Machine-learning estimates, not calculations

Within estimated r²SCAN+rVV10, Fd-3m Ca2Ta2O7(100) with a P-3m1 ZrS2(0001) overlayer is found to have a work of interfacial separation of 0.46 J m⁻². Pm-3m MgAu(100) with a Pm-3n V3Sn(100) overlayer was studied in estimated r²SCAN+rVV10, where its work of interfacial separation equals 2.54 J m⁻². P2_1/c TaON(100) with a R-3c InF3(10-14) overlayer was studied in estimated r²SCAN+rVV10, where its work of interfacial separation equals 2.13 J m⁻². Fd-3m ZrMo2(100) with a Pm-3m HoTl(110) overlayer was studied in estimated r²SCAN+rVV10, where its work of interfacial separation equals 3.18 J m⁻². Within estimated r²SCAN+rVV10, Fm-3m NaBr(100) on R-3m CuCrO2(1-102) is found to have a work of interfacial separation of 0.43 J m⁻². I-42d CuBSe2(101) with a Pm-3m TbMg(100) overlayer was studied in estimated r²SCAN+rVV10 (remark: this method failed a lab check: work of separation), where its work of interfacial separation equals 2.72 J m⁻². Fm-3m Ca(110) with a P4/mmm MnPt(101) overlayer was studied in estimated r²SCAN+rVV10, where its work of interfacial separation equals 2.23 J m⁻². Within estimated r²SCAN+rVV10, P-6m2 MoP(0001) with a Cmcm NiB(010) overlayer is found to have a work of interfacial separation of 4.73 J m⁻². Within estimated r²SCAN+rVV10, P4_2/nmc ZrO2(101) with a P-62m Pd2Si(10-10) overlayer (remark: this method failed a lab check: work of separation) is found to have a work of interfacial separation of 1.48 J m⁻². Within estimated r²SCAN+rVV10, F-43m InP(111)A with a Fddd RuGa2(001) overlayer is found to have a work of interfacial separation of 1.92 J m⁻². P4_2/mnm RuO2(100) with a P-6m2 WN(0001) overlayer was studied in estimated r²SCAN+rVV10, where its work of interfacial separation equals 4.83 J m⁻². Within estimated r²SCAN+rVV10, P6_3/mmc CrSb(10-10) with a Pnma Cr3C2(101) overlayer is found to have a work of interfacial separation of 2.6 J m⁻².